Q: What does ML-r2SCAN+rVV10 give for a-KAsTeSe (atomic ratio K:As:Te:Se = 18:16:11:55) (remark: a learned potential made the glass)?
A: The formation energy per atom (E_form) is -0.24 eV atom⁻¹.